Estimates for ideal, clean interfaces

Q: What does estimated r²SCAN+rVV10 give for a film of Cs(111) on Ti(0001)?
A: The work of separation is 0.68 J/m².

Q: What does estimated r²SCAN+rVV10 give for a Na(110) coating on RuB2(110) (remark: this method has passed no lab check, and failed one on pairs that react)?
A: The work of separation is 1.79 J/m².

Q: What does estimated r²SCAN+rVV10 give for a film of Bi2Ru2O7(100) on RbDyO2(10-14) (remark: this method failed a lab check: work of separation)?
A: The work of separation is 1.29 J/m².

Q: What does estimated r²SCAN+rVV10 give for a Zr(0001) coating on Mo-terminated Mo3Si(110) (remark: this method has passed no lab check, and failed one on pairs that react)?
A: The work of separation is 4.44 J/m².

Q: What does estimated r²SCAN+rVV10 give for a film of Y2BiO2(101) on PtGe(011)?
A: The work of separation is 1.3 J/m².

Q: What does estimated r²SCAN+rVV10 give for a film of Hf3Ge2(100) on CdAs2(110) (remark: this method failed a lab check: work of separation)?
A: The work of separation is 2.11 J/m².

Q: What does estimated r²SCAN+rVV10 give for a film of PtIn2(111) on MgPd(110)?
A: The work of separation is 1.76 J/m².

Q: What does estimated r²SCAN+rVV10 give for a film of HgIn(01-12) on Mo3Te4(10-11)?
A: The work of separation is 0.85 J/m².

Task: estimate the estimated r²SCAN+rVV10 result for a film of YP(100) on MgPd(110).
Answer: work of separation 1.45 J/m²

Q: What does estimated r²SCAN+rVV10 give for a film of Sb2Te2Se(0001) on MnS(100)?
A: The work of separation is 0.39 J/m².

Q: What does estimated r²SCAN+rVV10 give for a film of NiSb(10-11) on NbIr(100)?
A: The work of separation is 3.52 J/m².

Task: estimate the estimated r²SCAN+rVV10 result for a film of Na(110) on CsS(011) (remark: this method failed a lab check: work of separation).
Answer: work of separation 0.23 J/m²